ML-HSE gives Ba3In2Te4 (P-3m1, No. 164) an estimated band gap E_g of 1.26 eV.
ML-HSE gives InTa2Te4 (Imm2, No. 44) an estimated band gap E_g of 0.00 eV.
ML-HSE gives GdSe2Tl (R-3m, No. 166) an estimated band gap E_g of 1.79 eV.
ML-HSE gives As2SrZn2 (Pnma, No. 62) an estimated band gap E_g of 0.96 eV.
ML-G0W0 with spin-orbit coupling predicts that AlIn2P3 (Cmc2_1, No. 36) has an estimated band gap E_g of 2.33 eV.
ML-HSE gives Ba2O7Pa2 (Imma, No. 74) an estimated band gap E_g of 4.72 eV.
ML-HSE gives Fe5Ge6Mn5 (Amm2, No. 38) an estimated band gap E_g of 0.00 eV.
ML-PBE0 predicts that F21Hf3PrZn3 (Cmc2_1, No. 36) (remark: 4f levels left out) has an estimated band gap E_g of 8.97 eV.
ML-HSE predicts that O9Sc4Zn3 (Cc, No. 9) has an estimated band gap E_g of 4.70 eV.
ML-HSE06 with spin-orbit coupling gives Co2Ga3Ir3Ti8 (Cm, No. 8) an estimated band gap E_g of 0.23 eV.
ML-HSE predicts that As4HgMg7P12Si8 (P1, No. 1) has an estimated band gap E_g of 2.12 eV.
ML-HSE gives S2Sc2Te (R-3m, No. 166) an estimated band gap E_g of 1.47 eV.
ML-HSE predicts that AlCoH13NaSr4 (P-1, No. 2) has an estimated band gap E_g of 2.06 eV.
ML-HSE predicts that Be2O3Ra (Immm, No. 71) has an estimated band gap E_g of 5.05 eV.
ML-HSE predicts that Be19CrO20 (P-4m2) has an estimated band gap E_g of 3.23 eV.
ML-HSE predicts that Rb2Se4SiZn (Pc, No. 7) has an estimated band gap E_g of 3.42 eV.